Estimates, from a fitted model

For each compound: ML-estimated C_13 [GPa]; ML-estimated hardness [gigapascals]
RuB4 is 167 20.8
CsO3 is 7.1 1.10
VGe2 is 58 7.1
TiSO is 35.0 4.12
Mn0.98Mg0.0099Zn0.0001Ca0.01CO3 is 76 2.34